Estimates only: a machine-learned model predicted what each named method would give, and no value below is a calculation or measurement. Some random noise has been added.

System: the ZrNi2Ga (relaxed from COD 1522464)/Ge(110) interface with one P atom in place of a host Ge atom (remark: an idealized interface); functional: ML-r2SCAN; interfacial segregation energy (energy at the preferred interface site, taking the semiconductor interior as zero): about -1.9 eV.
Entry for one Au atom in place of a host Ge atom and interstitial Hf side by side in Ge (Fd-3m): ML-HSE06 binding energy (neutral pair relative to its separate neutral parts, positive if bound) = 2.00 eV.
Applied to one Ag atom in an interstitial position with one Cl atom in place of a host Ge atom as its nearest neighbour in Ge (remark: all defects neutral), ML-HSE06 gives the defect-pair binding energy as 1.98 eV.
What does ML-HSE06 give for the neutral binding energy (referenced to the two isolated neutral defects, positive if pairing is favoured) of a pair of adjacent defects in wurtzite GaN comprising one Pt atom in place of a host Ga atom and a single Na atom replacing Ga? about 1.11 eV.
ML-HSE06 predicts the binding energy for 4H-SiC with S at a site normally held by C sitting right next to B at an interstitial site (remark: all defects neutral) to be about 0.4 eV.
For reference, the ML-r2SCAN best-site segregation energy (interface minus semiconductor interior) for a single Mo interstitial at the interface of Si(111) with an overlayer of YGe (remark: an idealized interface) is about -0.7 eV.
The work of separation that ML-r2SCAN assigns to La(111)/CrB-type VB(101) with C impurities at 5.9e14 cm⁻² between film and substrate (remark: not checked against measurements) is about 2.49 J/m2.
Q: What is the ML-HSE06 neutral binding energy (referenced to the two isolated neutral defects, positive if pairing is favoured) for a defect pair in InGaZnO4 (P2/m) with the Ti_i defect next to the S interstitial? A: 3.3 eV.
